Machine-learning estimates, not calculations

[ML-HSE06 hybrid DFT] β-Si3N4 (space group P63/m, hexagonal), gallium-for-nitrogen substitution adjacent to a magnesium-for-silicon substitution: association energy (Ga_N²⁻ + Mg_Si²⁻ ⇌ (Ga_N-Mg_Si)⁴⁻, isolated defects minus complex) = -1.99 eV
[ML-HSE06 hybrid DFT] MgO (space group Fm-3m), As on Mg's site next to Li on Mg's site: association energy (As_Mg⁺ + Li_Mg⁻ ⇌ (As_Mg-Li_Mg)⁰, isolated defects minus complex) = 0.64 eV
[estimated HSE06 hybrid DFT] cubic Sc2O3 (space group Ia-3, cubic), tellurium-for-oxygen substitution adjacent to a chlorine interstitial defect: association energy (Te_O⁰ + Cl_i⁺ ⇌ (Te_O-Cl_i)⁺, isolated defects minus complex) = 0.73 eV
[ML-estimated HSE06 hybrid DFT] wurtzite BeO (space group P63mc), As on O's site next to K on Be's site: association energy (p-type limit, E_F = E_v, isolated defects minus complex) = 3.15 eV
[ML-predicted HSE06 hybrid DFT] ZB GaAs, aluminum-for-gallium substitution adjacent to a beryllium interstitial defect: association energy (Al_Ga⁰ + Be_i⁰ ⇌ (Al_Ga-Be_i)⁰, isolated defects minus complex) = 0.15 eV
[ML-estimated HSE06 hybrid DFT] A-type La2O3, tellurium-for-oxygen substitution adjacent to a chlorine interstitial defect: association energy (Te_O⁰ + Cl_i⁺ ⇌ (Te_O-Cl_i)⁺, isolated defects minus complex) = 0.77 eV
[estimated HSE06 hybrid DFT] diamond-cubic Ge (space group Fd-3m), Te on Ge's site next to interstitial N: association energy (neutral defects, isolated defects minus complex) = 1.29 eV
[ML-HSE06 hybrid DFT] theta-Al2O3, nickel-for-aluminum substitution adjacent to an antimony-for-aluminum substitution: association energy (n-type limit, E_F = E_c, isolated defects minus complex) = -0.16 eV
[ML-HSE06 hybrid DFT] HfO2 (space group Pca21, orthorhombic), tungsten-for-hafnium substitution adjacent to an yttrium-for-hafnium substitution: association energy (n-type limit, E_F = E_c, isolated defects minus complex) = -0.53 eV
[ML-HSE06 hybrid DFT] cubic ZnS, sodium-for-zinc substitution adjacent to a carbon interstitial defect: association energy (Na_Zn⁻ + C_i²⁻ ⇌ (Na_Zn-C_i)³⁻, isolated defects minus complex) = -0.66 eV
[ML-estimated HSE06 hybrid DFT] wurtzite AlN (space group P63mc), In on Al's site next to interstitial H: association energy (In_Al⁰ + H_i⁺ ⇌ (In_Al-H_i)⁺, isolated defects minus complex) = 0.16 eV
[estimated HSE06 hybrid DFT] cubic In2O3, carbon-for-oxygen substitution adjacent to an iron interstitial defect: association energy (C_O⁶⁺ + Fe_i²⁺ ⇌ (C_O-Fe_i)⁸⁺, isolated defects minus complex) = -2.88 eV
[surrogate HSE06 hybrid DFT] diamond cubic Si, carbon interstitial defect adjacent to a lithium interstitial defect: association energy (C_i⁻ + Li_i⁺ + e⁻ ⇌ (C_i-Li_i)⁻, isolated defects minus complex) = 1.3 eV
[ML-estimated HSE06 hybrid DFT] 4H-SiC (space group P63mc, hexagonal), barium-for-silicon substitution adjacent to a selenium-for-carbon substitution: association energy (neutral defects, isolated defects minus complex) = 4.44 eV
[ML-predicted HSE06 hybrid DFT] rhombohedral perovskite AlLaO3, indium-for-lanthanum substitution adjacent to a tin-for-lanthanum substitution: association energy (neutral defects, isolated defects minus complex) = 0.08 eV
[ML-estimated HSE06 hybrid DFT] α-GaN, carbon-for-nitrogen substitution adjacent to a nitrogen self-interstitial: association energy (C_N⁺ + N_i²⁺ ⇌ (C_N-N_i)³⁺, isolated defects minus complex) = 3.26 eV
[ML-predicted HSE06 hybrid DFT] anatase TiO2 (space group I41/amd, tetragonal), phosphorus-for-titanium substitution adjacent to a phosphorus-for-titanium substitution: association energy (n-type limit, E_F = E_c, isolated defects minus complex) = 0.62 eV
[surrogate HSE06 hybrid DFT] ZnGaInO4 (space group P2/m, monoclinic), fluorine-for-oxygen substitution adjacent to a germanium-for-indium substitution, modeled as an ordered alloy: association energy (neutral defects, isolated defects minus complex) = -0.33 eV
[ML-estimated HSE06 hybrid DFT] zinc-blende Si0.5Ge0.5, arsenic-for-silicon substitution adjacent to a bismuth-for-germanium substitution, modeled as an ordered alloy: association energy (As_Si⁺ + Bi_Ge⁺ + e⁻ ⇌ (As_Si-Bi_Ge)⁺, isolated defects minus complex) = 0.01 eV
[ML-predicted HSE06 hybrid DFT] 2H-WSe2, calcium-for-tungsten substitution adjacent to a molybdenum-for-tungsten substitution: association energy (Ca_W⁻ + Mo_W⁰ ⇌ (Ca_W-Mo_W)⁻, isolated defects minus complex) = 0.04 eV
[estimated HSE06 hybrid DFT] Cu2O (space group Pn-3m, cubic), niobium-for-copper substitution adjacent to a carbon interstitial defect: association energy (Nb_Cu⁺ + C_i⁰ ⇌ (Nb_Cu-C_i)⁺, isolated defects minus complex) = 1.75 eV
[ML-predicted HSE06 hybrid DFT] zinc-blende BN, barium-for-boron substitution adjacent to a chlorine-for-nitrogen substitution: association energy (neutral defects, isolated defects minus complex) = 4.94 eV
[surrogate HSE06 hybrid DFT] zircon-type ZrSiO4, calcium-for-silicon substitution adjacent to a phosphorus-for-oxygen substitution: association energy (Ca_Si²⁻ + P_O⁰ ⇌ (Ca_Si-P_O)²⁻, isolated defects minus complex) = 0.51 eV
[estimated HSE06 hybrid DFT] HfZrO4 (space group Pc), Li on Hf's site next to S on O's site, an ordered alloy: association energy (Li_Hf⁻ + S_O²⁺ ⇌ (Li_Hf-S_O)⁺, isolated defects minus complex) = 4.51 eV